Estimates, from a fitted model

# ML-estimated band gap [eV]
CaAg2S2, 2.17
K0.8Rb8.2Bi13S24, 1.33
SBr4, 2.40
K2TiCu2Te4, 1.21
SrAlSiF, 0.79
Rb0.02Cs1.98MoH4O6, 4.32
Ag0.3Na0.7In3As2Te2, 0.89
Ge0.2Te0.42Pb0.58Se0.8, 0.67
K3Li6Al16C6N11, 3.15
LiFe2CuO4, 1.43
SbAg3O4, 1.43
Ba0.95Pb0.05I2, 4.59
La2SnS5, 1.50
YFeSeO2, 1.25
K0.75Cs0.25YO2 (space group No. 166), 5.65
Bi2I2O11Te, 3.16
BaNb2V2O11, 2.09
TlCr5Te8, 0.18
Li2Zn5Ge4O14, 4.54
MnMg2S4, 1.99
Pb0.93Ni0.07O2, 1.75
TeO, 2.18
Ba0.29Sr1.71ZnWO6, 3.64
GaN0.9828S0.0172, 3.28
KSnP, 1.06
Te0.96S0.04, 0.41
YAl0.8Mn0.2O3 (space group No. 167), 3.59
Nd1.84Fe0.16O3 (space group No. 12), 3.27
In2ZnTe3.88S0.12, 1.45
BaCa0.1Sr0.9Mo2O8 (space group No. 88), 4.51
Ru0.75Ir0.25S1.9, 1.31
NaZn4P3, 1.44